We used a machine-learned model to estimate what the named method would give for every value below; these are not calculations or measurements. Some random noise has been added.

As for substitutional barium on the silicon site next to substitutional sodium on the silicon site in zinc-blende SiGe (an ordered alloy), the pairing energy (neutral pair from neutral constituents, positive means attraction) with estimated HSE06 comes out at 2.0 eV.
Property: work of separation after relaxation; system: a layer of Cu(001) on a substrate of B-terminated TiB$_2$(0001) with chromium at a dose of 7.6e14 cm^-2 sandwiched between them (remark: this method has passed no lab check, and failed one on pairs that react); estimated r2SCAN+rVV10 value: 3.68 J m-2.
Here the association energy (energy released on pairing) for neutral defects for the complex formed by a Hf substitutional on B and a Na substitutional on B in c-BN is given by estimated HSE06 as 4.2 eV.
Evaluating the interstitial binding energy (relative to the existing neutral cluster and a distant neutral interstitial, positive if bound) for diamond-cubic germanium (Fd$\bar{3}$m, cubic) containing the N_i defect attached to the dopant-decorated vacancy Sb3V with estimated HSE06 gives 1.7 eV.
The pairing energy (neutral defects, positive if bound) obtained with estimated HSE06 for Pt on Si's site next to interstitial O in beta-Si3N4 (P63/m) is about 1.5 eV.
The entry for Bi on Hf's site next to Se on O's site in monoclinic HfO2 (P21/c) records the estimated HSE06 pairing energy (neutral pair from neutral constituents, energy cost of separating the pair) as about 0.60 eV.
Modelling a pair made of zirconium in an interstitial position and a nitrogen vacancy defect (Zr_i–Vac_N) in wurtzite gallium(III) nitride with estimated HSE06, one finds that the Eb for neutral pair from neutral constituents (isolated defects minus complex) is about 2.2 eV.
Based on estimated HSE06, the E_b (neutral defects, positive if bound) for the complex formed by an interstitial titanium atom and a substitutional antimony impurity at the carbon site (Ti_i–Sb_C) in 4H-SiC is estimated at 0.61 eV.
For Ca on W's site next to interstitial Cu in 2H-WSe2 (P63/mmc), the estimated HSE06 binding energy (positive if they attract) (between neutral defects) is 1.64 eV.
Estimated HSE06 puts the pair binding energy for neutral defects (positive = bound) for V(O)–Coᵢ in cuprite Cu₂O at about 0.8 eV.
The estimated r2SCAN number for the solute segregation energy (energy with the dopant at its preferred interface site less that with it in the semiconductor) of the cobalt interstitial where BaSi$_6$ meets Si(001) (remark: an idealized interface) is -0.7 eV.
Checked the estimated r2SCAN separation energy per unit area (after relaxation, impurity kept on the side that minimizes the energy) for an interface holding a sheet density of 7.5e14 zirconium atoms per cm² between Ta(110) and Sr-terminated SrHfO$_3$(101) (remark: not checked against measurements) and got 1.4 J m-2.
